Machine-learning estimates, not calculations

Crystal  Symmetry  Case  Functional  Result
SiC  P63mc  C-site I with an adjacent C vacancy, q = 0, 4H  estimated r2SCAN  energy barrier for diffusion (excluding formation) 4.42 eV
zinc-blende GaP  -  interstitial As atom in the +3 charge state  ML-HSE06  diffusion barrier 1.56 eV